Machine-learning estimates, not calculations

formula  theory  remark  work of separation [J m⁻²]
Ba(110)/CoSi(001) (FeSi type)  ML-estimated r2SCAN+rVV10  this method has passed no lab check, and failed one on pairs that react  2.18
Al(001)/NbB(010) (CrB type)  ML-estimated r2SCAN+rVV10  this method has passed no lab check, and failed one on pairs that react  3.47
TiAl(101)/Pt-terminated PtCoO2(0001) (delafossite type)  ML-estimated r2SCAN+rVV10  this method has passed no lab check, and failed one on pairs that react  6.53
film of TbZn(100) [Pm-3m] on CoGa(110) [Pm-3m]  ML-estimated r2SCAN+rVV10  -  3.06
film of LaCuO3(01-12) [R-3c] on Os(10-11) [P63/mmc]  ML-estimated r2SCAN+rVV10  -  4.5
film of Mo3Ga(110) [Pm-3n] on Ag2BaSnSe4(001) [I222]  ML-estimated r2SCAN+rVV10  this method failed a lab check: work of separation  2.62
film of Li3Sb(110) [Fm-3m] on SrNb2O6(010) [P21/c]  ML-estimated r2SCAN+rVV10  -  1.13
film of YPt2(111) [Fd-3m] on TiO2(101) [P42/mnm]  ML-estimated r2SCAN+rVV10  this method failed a lab check: work of separation  3.29
Pm-3m TmIn3(100) on Fd-3m YNi2(100)  ML-estimated r2SCAN+rVV10  -  2.81
Pm-3m LaCd(100) on P-62m TaN(11-20)  ML-estimated r2SCAN+rVV10  -  3.14
film of Ru2Si(010) [Pnma] on WN(0001) [P-6m2]  ML-estimated r2SCAN+rVV10  -  5.93
film of TaB2(0001) [P6/mmm] on NdSb(100) [Fm-3m]  ML-estimated r2SCAN+rVV10  -  2.43